Surrogate-model predictions

According to ML-estimated r2SCAN+rVV10, tetragonal HfH2(112) on orthorhombic V6Si5(010) has an ideal work of separation (W_sep) of 3.1 J/m².
At the ML-estimated r2SCAN+rVV10 level, tetragonal MnGa(001) on cubic TaIr3(111) shows an ideal work of separation (W_sep) of 4.7 J/m².
At the ML-estimated r2SCAN+rVV10 level, Zn(0001) on Cu2O(111) (remark: this method failed a lab check: a work of adhesion's change between two substrates) shows a separation work of 1.3 J/m².
At the ML-estimated r2SCAN+rVV10 level, cubic LaTe(100) on cubic ScAuSn(100) (remark: this method failed a lab check: work of separation) shows an ideal work of separation (W_sep) of 1.6 J/m².
At the ML-estimated r2SCAN+rVV10 level, R-3m NaYS2(0001) on Fm-3m Rb2SnCl6(111) shows an ideal work of separation (W_sep) of 0.4 J/m².
According to ML-estimated r2SCAN+rVV10, cubic Fe(110) on bcc Nb(110) has an ideal work of separation (W_sep) of 5 J/m².
According to ML-estimated r2SCAN+rVV10, Cmcm YGe(010) on P4mm BaTiO3(210) (remark: this method failed a lab check: work of separation) has an ideal work of separation (W_sep) of 1.8 J/m².
At the ML-estimated r2SCAN+rVV10 level, hexagonal Hf5Ge3(0001) on InSe(0001) [P6_3/mmc] (remark: this method failed a lab check: work of separation) shows an ideal work of separation (W_sep) of 2.1 J/m².
At the ML-estimated r2SCAN+rVV10 level, 1T'-MoTe2(001) on tetragonal Ta4N5(100) shows an ideal work of separation (W_sep) of 1 J/m².
At the ML-estimated r2SCAN+rVV10 level, β-BaCu4S3(010) on scheelite CaWO4(001) shows an ideal work of separation (W_sep) of 0.5 J/m².
At the ML-estimated r2SCAN+rVV10 level, CuZn(110) on RuB2(110) (remark: this method has passed no lab check, and failed one on pairs that react) shows a separation work of 3 J/m².
At the ML-estimated r2SCAN+rVV10 level, monoclinic Cu2SiS3(010) on orthorhombic ScAlO3(100) shows an ideal work of separation (W_sep) of 1.5 J/m².
According to ML-estimated r2SCAN+rVV10, cubic LaS(100) on cubic SrMg(100) has an ideal work of separation (W_sep) of 1.2 J/m².
At the ML-estimated r2SCAN+rVV10 level, P4/mmm BaNb7O9(001) on I-43m Ca4Al6O13(100) (remark: this method failed a lab check: work of separation) shows an ideal work of separation (W_sep) of 1.8 J/m².
According to ML-estimated r2SCAN+rVV10, Pbcn V2C(010) on P-6m2 GaSe(0001) (remark: this method failed a lab check: work of separation) has an ideal work of separation (W_sep) of 1.2 J/m².
According to ML-estimated r2SCAN+rVV10, body-centered tetragonal In(110) on tetragonal PrOCl(001) (remark: this method failed a lab check: work of separation) has an ideal work of separation (W_sep) of 0.2 J/m².
According to ML-estimated r2SCAN+rVV10, CoAl(110) on TaSi2(11−21) (remark: this method has passed no lab check, and failed one on pairs that react) has a separation work of 3.6 J/m².
At the ML-estimated r2SCAN+rVV10 level, cubic Ir(111) on CrB-type TaB(001) shows an ideal work of separation (W_sep) of 5.4 J/m².
At the ML-estimated r2SCAN+rVV10 level, hexagonal Be(0001) on orthorhombic Cs2Se3(110) (remark: this method failed a lab check: work of separation) shows an ideal work of separation (W_sep) of 0.8 J/m².
According to ML-estimated r2SCAN+rVV10, hexagonal Ru(0001) on tetragonal SnO2(110) (remark: this method failed a lab check: work of separation) has an ideal work of separation (W_sep) of 1.9 J/m².
At the ML-estimated r2SCAN+rVV10 level, hexagonal ZrB2(10-11) on rhombohedral La2GeI2(0001) (remark: this method failed a lab check: work of separation) shows an ideal work of separation (W_sep) of 0.5 J/m².
At the ML-estimated r2SCAN+rVV10 level, cubic ScS(100) on rhombohedral KErTe2(11-20) (remark: this method failed a lab check: work of separation) shows an ideal work of separation (W_sep) of 0.6 J/m².
At the ML-estimated r2SCAN+rVV10 level, C15 ScNi2(110) on antiperovskite Ti3AlN(100) shows an ideal work of separation (W_sep) of 3.8 J/m².
According to ML-estimated r2SCAN+rVV10, hexagonal NbB2(11-20) on cubic ScPt3(111) has an ideal work of separation (W_sep) of 4.2 J/m².
At the ML-estimated r2SCAN+rVV10 level, orthorhombic SrZrO3(010) on tetragonal BaTiO3(100) shows an ideal work of separation (W_sep) of 3.1 J/m².
At the ML-estimated r2SCAN+rVV10 level, tetragonal Ta3B2(110) on trigonal BaMg2As2(10-11) (remark: this method failed a lab check: work of separation) shows an ideal work of separation (W_sep) of 1.8 J/m².
According to ML-estimated r2SCAN+rVV10, Fm-3m NiSi2(110) on F-43m AlSb(110) (remark: this method failed a lab check: work of separation) has an ideal work of separation (W_sep) of 1.1 J/m².
At the ML-estimated r2SCAN+rVV10 level, orthorhombic SrSnO3(101) on orthorhombic Sr3Sn2O7(100) shows an ideal work of separation (W_sep) of 2.9 J/m².
At the ML-estimated r2SCAN+rVV10 level, Im-3m Li(100) on P63/mmc VP(10-10) shows an ideal work of separation (W_sep) of 2 J/m².
According to ML-estimated r2SCAN+rVV10, cubic MgAu(100) on rhombohedral MgCN2(01-12) (remark: this method failed a lab check: work of separation) has an ideal work of separation (W_sep) of 0.9 J/m².
At the ML-estimated r2SCAN+rVV10 level, Ir(001) on Co-terminated CoSi(111) (remark: this method has passed no lab check, and failed one on pairs that react) shows a separation work of 4.8 J/m².
At the ML-estimated r2SCAN+rVV10 level, tetragonal Zr2Ni(110) on cubic Li3Sb(111) (remark: this method failed a lab check: work of separation) shows an ideal work of separation (W_sep) of 1.5 J/m².